A fitted model's guesses for possibly hypothetical materials.

[ML-r2SCAN+rVV10 with HSE06 band edges] 1L-MoSSe (S side down) on a Pb(110) electrode (remark: this method failed a lab check): electron injection barrier = 0.22 eV
[ML-r2SCAN+rVV10 with HSE06 band edges] 1L-HfSe2 on a Ru(10-11) electrode (remark: this method failed a lab check): electron injection barrier = 0.29 eV
[ML-r2SCAN+rVV10 with HSE06 band edges] monolayer GaTe on TaN(110) (remark: this method failed a lab check): electron injection barrier = 0.66 eV
[ML-r2SCAN+rVV10 with HSE06 band edges] 1L-MoS2 on a Ru(0001) electrode (remark: this method failed a lab check): electron injection barrier = 0.74 eV
[ML-r2SCAN+rVV10 with HSE06 band edges] monolayer MoSi2N4 on Rh(110) (remark: this method failed a lab check): electron injection barrier = 0.21 eV
[ML-r2SCAN+rVV10 with HSE06 band edges] monolayer h-BN on Sb(0001) (remark: this method failed a lab check): electron injection barrier = 3.09 eV
[ML-r2SCAN+rVV10 with HSE06 band edges] monolayer WSSe (S side down) on Ti2CCl2 (remark: this method failed a lab check): electron injection barrier = 0.72 eV
[ML-r2SCAN+rVV10 with HSE06 band edges] 1L-WS2 on an IrTe2 electrode (remark: this method failed a lab check): electron injection barrier = 1.10 eV